ML estimates for possibly hypothetical materials (not simulated directly):

## lutetium tungstate (Pbcn, orthorhombic), native Lu interstitial
ML-r2SCAN with HSE06 band edges results
remark: further charges may be stable
transition level above valence band (0/-1): 5.7 eV

## bytízite (Cu3SbSe3), Sn incorporated on the Sb sublattice
ML-HSE06 results
remark: further charges may be stable
transition level above valence band (0/-1): 0.0 eV

## SrAu2SnSe4 (I222, orthorhombic), missing Au atom
ML-DD-RSH-CAM results
remark: further charges may be stable
transition level above valence band (0/-1): 0.0 eV

## potassium metaantimonate (C2/m, monoclinic), F incorporated on the O sublattice
ML-r2SCAN with HSE06 band edges results
remark: further charges may be stable
transition level above valence band (0/-1): 3.6 eV

## NaNbO2 (R3m, rhombohedral), missing Na atom
ML-HSE06 results
remark: further charges may be stable
transition level above valence band (0/-1): 0.0 eV

## BiRuO4 (P2_1/c, monoclinic), Ru on the Bi site
ML-HSE06 results
remark: further charges may be stable
transition level above valence band (0/-1): 1.0 eV

## MgBeSn2P4 (I-4), S on P's site
ML-r2SCAN with HSE06 band edges results
remark: further charges may be stable
transition level above valence band (0/-1): 1.4 eV

## Ag5SbSe4 (Cmc2_1, orthorhombic), missing Se atom
ML-r2SCAN with HSE06 band edges results
remark: further charges may be stable
transition level above valence band (0/-1): 0.9 eV

## Ba2MgTi6O6N6 (R-3, rhombohedral), N on the O site
ML-r2SCAN with HSE06 band edges results
remark: further charges may be stable
transition level above valence band (0/-1): 0.5 eV

## LuN (Fm-3m), Co on Lu's site
ML-DD-RSH-CAM results
remark: further charges may be stable
transition level above valence band (0/-1): 0.3 eV

## gallium monosulfide (P6_3/mmc, hexagonal), Cl incorporated on the S sublattice
ML-r2SCAN+rVV10 with HSE06 band edges results
remark: further charges may be stable
transition level above valence band (0/-1): 1.8 eV

## CaSc2SiO6 (R3, rhombohedral), Li incorporated on the Ca sublattice
ML-r2SCAN with HSE06 band edges results
remark: further charges may be stable
transition level above valence band (0/-1): 1.1 eV

## ErTmAg2Se4 (C2/m, monoclinic), Ni incorporated on the Ag sublattice
ML-HSE06 results
remark: further charges may be stable; 4f levels left out
transition level above valence band (0/-1): 1.5 eV

## CaNH (P4122), H vacancy
ML-HSE06 results
remark: further charges may be stable
transition level above valence band (0/-1): 1.2 eV

## Cu3VS4 (P-43m, cubic), F incorporated on the S sublattice
ML-HSE06 results
remark: further charges may be stable
transition level above valence band (0/-1): 1.5 eV

## Mg2Ti3O8 (P63mc), Lu on Ti's site
ML-r2SCAN with HSE06 band edges results
remark: further charges may be stable
transition level above valence band (0/-1): 1.2 eV

## MgCdTe2 (P3m1), N on Te's site
ML-HSE06 results
remark: further charges may be stable
transition level above valence band (0/-1): 0.2 eV

## stannic sulfide (P-3m1, trigonal), I incorporated on the S sublattice
ML-DD-RSH-CAM results
remark: further charges may be stable
transition level above valence band (0/-1): 2.6 eV

## Li2BeBCN (P-6m2, hexagonal), missing N atom
ML-r2SCAN with HSE06 band edges results
remark: further charges may be stable
transition level above valence band (0/-1): 2.1 eV

## Sr2Cd2P3 (C2/m, monoclinic), Co incorporated on the Cd sublattice
ML-HSE06 results
remark: further charges may be stable
transition level above valence band (0/-1): 0.8 eV

## orthorhombic calcium silicon nitride, As incorporated on the N sublattice
ML-r2SCAN with HSE06 band edges results
remark: further charges may be stable
transition level above valence band (0/-1): 3.8 eV

## GeSeS (P2_1/c, monoclinic), Au incorporated on the S sublattice
ML-HSE06 results
remark: further charges may be stable
transition level above valence band (0/-1): 1.5 eV

## Sr3InRhO6 (R-3c, rhombohedral), Na incorporated on the Sr sublattice
ML-r2SCAN with HSE06 band edges results
remark: further charges may be stable
transition level above valence band (0/-1): 0.9 eV

## BaTeS3 (Pnma, orthorhombic), N incorporated on the S sublattice
ML-HSE06 results
remark: further charges may be stable
transition level above valence band (0/-1): 1.1 eV